Machine-learning estimates for materials that may not exist (not simulated directly):

## CaZn₇Se₈ (P3m1)
ML-DFT (r2SCAN) results
hole density-of-states effective mass: 2.2 m₀

## Mg2ScSbN4 (P2/c)
ML-r²SCAN+rVV10 results
hole density-of-states effective mass: 1.8 m₀

## CsBi2S4 (P-1)
ML-r²SCAN+rVV10 results
hole density-of-states effective mass: 2.4 m₀

## C₈Tl₈ClN₃O₅Ru (P1̄)
ML-r²SCAN+rVV10 results
hole density-of-states effective mass: 5 m₀

## Be2OSe (I-42d)
ML-DFT (r2SCAN) results
hole density-of-states effective mass: 1.7 m₀

## Ca₂YFe₂GaO₇ (Cc)
ML-r²SCAN+U results
hole density-of-states effective mass: 8 m₀

## CaPdSeO₆ (P312)
ML-DFT (r2SCAN) results
hole density-of-states effective mass: 10 m₀

## Hg₂As₂Se₆ (C2/c)
ML-r²SCAN+rVV10 results
hole density-of-states effective mass: 2.2 m₀

## Na₂PPbBr₂Cl₇ (C2/c)
ML-r²SCAN+rVV10 results
hole density-of-states effective mass: 5 m₀

## LiBiO2 (Pnma)
ML-DFT (r2SCAN) results
hole density-of-states effective mass: 3.4 m₀

## Er₂SnAs₄Se₄S₅ (Pm)
ML-DFT (r2SCAN) results
hole density-of-states effective mass: 0.9 m₀

## CdTcF₆ (C2/m)
ML-r²SCAN+rVV10 results
hole density-of-states effective mass: 12 m₀

## Y₂SnF₈ (C2/m)
ML-DFT (r2SCAN) results
hole density-of-states effective mass: 7 m₀

## Y3Mn7CuBi5O24 (P-4)
ML-r²SCAN+U results
hole density-of-states effective mass: 4 m₀

## Cs₃PbSr₂F₉ (Pmmn)
ML-DFT (r2SCAN) results
hole density-of-states effective mass: 6 m₀

## Li₃FeHAs₂O₈ (P1̄)
ML-r²SCAN+U results
hole density-of-states effective mass: 22 m₀